Rough figures, taken from calculations and perturbed at random

approximate HSE06 gives Al on Hf's site next to Ta on Hf's site in monoclinic HfO2 a binding energy (positive if they attract) (Al_Hf(-1) + Ta_Hf(0) → Al_Hf–Ta_Hf(-1)) of 0 eV.